The following values are all machine-learning estimates of the named functional's results, rather than calculations or measurements. Some random noise has been added.

Next is a pair made of a molybdenum-for-zirconium substitution and a cobalt interstitial defect in baddeleyite (ZrO₂), where ML-predicted DFT-HSE06 puts the binding energy of the complex (neutral pair from neutral constituents, positive means attraction) at 3.71 eV.
In this work, the work of separation (relaxed, with the impurity staying on whichever surface gives the lower energy) for the silver(111)-on-hafnium oxide (001) (baddeleyite type) interface carrying a sheet density of 5.7e14 S atoms per cm² (remark: this method failed a lab check: a work of adhesion's change between two substrates) at the ML-predicted r2SCAN+rVV10 level is 0.41 J/m^2.
Density functional theory with ML-predicted DFT-r2SCAN puts the minimum segregation energy (interface minus semiconductor interior, at the most favourable site) for the chromium monogermanide/silicon(111) heterointerface hosting interstitial Ag (remark: an idealized interface) at -1.6 eV.
The capture energy (drop in energy on adding one neutral interstitial to the neutral cluster) obtained with ML-predicted DFT-HSE06 for the defect in Ge made by adding the Pd_i defect to a complex of one vacancy and four Sb on adjoining lattice sites is 1.5 eV.
This section concerns the Na$_{Si}$–Li$_{Si}$ complex in diamond cubic Si, whose binding energy E$_{b}$ for neutral defects (positive = bound) in ML-predicted DFT-HSE06 is 2.6 eV.
Estimated association energy (neutral defects, energy released on pairing) for a pair made of a Mn dopant on a Si site and an Y dopant on a Si site (Mn_Si–Y_Si) in zincblende SiGe (F-43m, cubic, ordered mixed crystal) (ML-predicted DFT-HSE06): 1.1 eV.
Q: What is the ML-predicted DFT-HSE06 defect-defect binding energy for an extra Pd atom on the monolayer and the Ti-on-Te substitution side by side in molybdenum ditelluride monolayer (remark: all defects neutral)? A: about 2.05 eV.
For a system consisting of an interstitial Cl atom at the interface of Pt3Sn on germanium(001) (remark: an idealized interface), the ML-predicted DFT-r2SCAN minimum segregation energy (interface minus semiconductor interior, at the most favourable site) is about -2.3 eV.
With ML-predicted DFT-HSE06, the pairing energy for neutral pair from neutral constituents (energy released on pairing) for Te on O's site next to interstitial vanadium in alpha-quartz GeO2 (P3121) is -0.7 eV.
Our ML-predicted DFT-r2SCAN estimate of the segregation energy (energy change on moving the dopant from inside the semiconductor to its most stable interface site) for the H interstitial sitting between the barium monosilicide film and the silicon(001) surface (remark: an idealized interface) is -1.35 eV.
The predicted E_bind (neutral defects, isolated defects minus complex) for Pd(i)–Al(Ge) in Ge, using ML-predicted DFT-HSE06, is 0.86 eV.
Checked the ML-predicted DFT-HSE06 pairing energy (energy released on pairing) for neutral defects for Ca on Ti's site next to interstitial Ni in rutile TiO2 (P42/mnm) and got 3.8 eV.
Density functional theory with ML-predicted DFT-HSE06 puts the Eb (energy released on pairing) for neutral defects for a substitutional Fe impurity at the Ge site paired with a substitutional Re impurity at the Si site in zinc-blende SiGe (ordered alloy) at 1.5 eV.
The predicted interfacial segregation energy for interstitial Au at the plane of contact between Ta5B6 (relaxed from COD 1511648) and silicon(110) (remark: an idealized interface), using ML-predicted DFT-r2SCAN, is -2.40 eV.
The ML-predicted DFT-r2SCAN dopant segregation energy (best interface site relative to the semiconductor interior, negative if the interface is preferred) for substitutional Bi on the Si site at the interface of IrSn2 on silicon(110) (remark: an idealized interface) is -1.0 eV.
Based on ML-predicted DFT-HSE06, the binding energy (positive if they attract) (between neutral defects) for F on As's site next to Se on As's site in cubic BAs (F-43m) is estimated at 0.7 eV.
